Sc3VRh12 (C2/m) was studied in ML-DFT-r2SCAN, where its D(E<sub>F</sub>) with spin-orbit interaction equals 0.80 per eV per atom.